## Li4MgNp3N8 (#166)
ML-r²SCAN results
average electron effective mass: 3.2 m_0

## SrPtSeO6 (#58)
ML-r²SCAN results
average electron effective mass: 1.93 m_0